Q: What does ML-r2SCAN+rVV10 give for Ag3GaTe3 in P2/m?
A: The net magnetization is 0.000 Bohr magnetons per atom.